These calculated values have been blurred a little, so none is exact.

The value we adopt for the approximate hybrid DFT (HSE06) (+1/0) charge transition level above the VBM of the Ga–Ga complex (Ga_In–Ga_In) in bixbyite In2O3 is 0.0 eV.
In the approximate hybrid DFT (HSE06) description of the vacancy–Ge complex (V_Ga–Ge_Ga) in monoclinic Ga2O3 (remark: v_Ga can rearrange into a lower defect), the complex binding energy (neutral defects, > 0 is attractive) is 3.58 eV.
Based on approximate DFT (r2SCAN), the E(d = 4.37 Å) − E(nearest pair) for q = 0 (lowest found) for F on O's site next to N on O's site in bixbyite In2O3 (Ia-3) is estimated at about 0.30 eV.
For a system consisting of Ti-vacancy-assisted migration of Ti-site Zr in hcp Ti, the approximate DFT (r2SCAN) Q_d is 2.6 eV.
Our approximate DFT (r2SCAN) estimate of the impurity energy in bulk germanium relative to bulk silicon for Ga substituting for Ge or Si at the Ge/Si(110) heterointerface (incorporated dose: 1.59x10^14 at/cm2) is about -0.56 eV.
Within the approximate hybrid DFT (HSE06) approximation, the metastable (+2/+1) charge transition level below the CBM for the vacancy–Al complex (V_O–Al_Zn) in InGaZnO4 (P2/m, alloy with ordered site occupancy) takes the value 0.67 eV.
Evaluating the interfacial segregation energy relative to bulk In0.25Ga0.75As for substitutional Ge on the Ga or In site at the In0.25Ga0.75As/GaAs(001) heterointerface (incorporated dose: 1.56x10^14 at/cm2) with approximate hybrid DFT (HSE06) gives about 0.04 eV.
